Properties predicted by machine learning (not calculations).

aluminum-germanium-antimony-selenium glass (8 at.% Al, 7 at.% Ge, 39 at.% Sb and 46 at.% Se)
functional: ML-r²SCAN+rVV10
remark: a learned potential made the glass
Young's modulus: 25.4 GPa

amorphous Ba48Si45Zr7 oxynitride with 22% N
functional: ML-r²SCAN+rVV10
remark: a learned potential made the glass
Young's modulus: 61 GPa

gallium-germanium-selenium glass (25 at.% Ga, 33 at.% Ge and 42 at.% Se)
functional: ML-r²SCAN+rVV10
remark: a learned potential made the glass
Young's modulus: 50.2 GPa

amorphous Fe74Si16P10
functional: ML-r2SCAN meta-GGA
remark: a learned potential made the glass; the modulus is about 15% above a fully relaxed glass's
Young's modulus: 156 GPa

bismuth-antimony-selenium glass (41 at.% Bi, 16 at.% Sb and 43 at.% Se)
functional: ML-r²SCAN+rVV10
remark: a learned potential made the glass
Young's modulus: 25.1 GPa

amorphous Ta68Zr17Hf15 oxide
functional: ML-r²SCAN+rVV10
remark: a learned potential made the glass
Young's modulus: 105 GPa

arsenic-tellurium-selenium glass (11 at.% As, 74 at.% Te and 15 at.% Se)
functional: ML-r²SCAN+rVV10
remark: a learned potential made the glass
Young's modulus: 18.2 GPa

gallium-silicon-tellurium glass (18 at.% Ga, 28 at.% Si and 54 at.% Te)
functional: ML-r²SCAN+rVV10
remark: a learned potential made the glass
Young's modulus: 27.6 GPa

Hf18.6Al10.5Zr6.2La3.5O42.2N19 glass
functional: ML-r²SCAN+rVV10
remark: a learned potential made the glass
Young's modulus: 146 GPa

gallium-tellurium-sulfur glass (39 at.% Ga, 50 at.% Te and 11 at.% S)
functional: ML-r²SCAN+rVV10
remark: a learned potential made the glass
Young's modulus: 31.0 GPa

Hf22.1Y6.9Zr3.6Si3.6O53.6N10.2 glass
functional: ML-r²SCAN+rVV10
remark: a learned potential made the glass
Young's modulus: 138 GPa

amorphous Ga86In14 oxide
functional: ML-r²SCAN+rVV10
remark: a learned potential made the glass
Young's modulus: 118 GPa

Al30.9Sr11.4O57.7 glass
functional: ML-r²SCAN+rVV10
remark: a learned potential made the glass
Young's modulus: 96 GPa

B:H glass (40 at.% H, density 1.476 g/cm³)
functional: ML-r²SCAN+rVV10
remark: a learned potential made the glass
Young's modulus: 78 GPa

amorphous La53Ta47 oxide
functional: ML-r²SCAN+rVV10
remark: a learned potential made the glass
Young's modulus: 85 GPa

Ca12.1B11.3Zr9.7Y7.3O59.5 glass
functional: ML-r²SCAN+rVV10
remark: a learned potential made the glass
Young's modulus: 91 GPa

Zr21.6Hf12.2Sc5.5O31N29.8 glass
functional: ML-r²SCAN+rVV10
remark: a learned potential made the glass
Young's modulus: 153 GPa

zirconium-iron-copper glass (44 at.% Zr, 38 at.% Fe and 18 at.% Cu)
functional: ML-r2SCAN meta-GGA
remark: a learned potential made the glass; the modulus is about 15% above a fully relaxed glass's
Young's modulus: 83 GPa

amorphous In64Sn19Bi11Mo6 oxide
functional: ML-r²SCAN+rVV10
remark: a learned potential made the glass
Young's modulus: 97 GPa

lanthanum-aluminum-boron glass (46 at.% La, 8 at.% Al and 46 at.% B)
functional: ML-r2SCAN meta-GGA
remark: a learned potential made the glass; the modulus is about 15% above a fully relaxed glass's
Young's modulus: 45.6 GPa

amorphous As39Ti38Pb23 oxide
functional: ML-r²SCAN+rVV10
remark: a learned potential made the glass
Young's modulus: 55 GPa

zinc-platinum-sulfur glass (32 at.% Zn, 29 at.% Pt and 39 at.% S)
functional: ML-r²SCAN+rVV10
remark: a learned potential made the glass
Young's modulus: 68 GPa

germanium-silicon-antimony-tellurium glass (19 at.% Ge, 12 at.% Si, 37 at.% Sb and 32 at.% Te)
functional: ML-r²SCAN+rVV10
remark: a learned potential made the glass
Young's modulus: 29.9 GPa

boron-carbon-tellurium-hydrogen glass (63 at.% B, 22 at.% C, 4 at.% Te and 11 at.% H, density 2.264 g/cm³)
functional: ML-r²SCAN+rVV10
remark: a learned potential made the glass
Young's modulus: 259 GPa

amorphous In45Sn44Ge11 oxide
functional: ML-r²SCAN+rVV10
remark: a learned potential made the glass
Young's modulus: 113 GPa

Zr23W5.7Ge2.8O68.6 glass
functional: ML-r²SCAN+rVV10
remark: a learned potential made the glass
Young's modulus: 104 GPa

gallium-arsenic-sulfur glass (9 at.% Ga, 53 at.% As and 38 at.% S)
functional: ML-r²SCAN+rVV10
remark: a learned potential made the glass
Young's modulus: 25.3 GPa

Si9.7P9.7Zr9.1B3.9O67.6 glass
functional: ML-r²SCAN+rVV10
remark: a learned potential made the glass
Young's modulus: 64 GPa

Ta17Bi7.7La4.8Nb2.6O67.8 glass
functional: ML-r²SCAN+rVV10
remark: a learned potential made the glass
Young's modulus: 75 GPa

Si24Ta8O68 glass
functional: ML-r²SCAN+rVV10
remark: a learned potential made the glass
Young's modulus: 67 GPa

amorphous Al61In28B11 oxynitride with 72% N
functional: ML-r²SCAN+rVV10
remark: a learned potential made the glass
Young's modulus: 151 GPa

Si19.1Al15.2Y4.7O47.7N13.4 glass
functional: ML-r²SCAN+rVV10
remark: a learned potential made the glass
Young's modulus: 129 GPa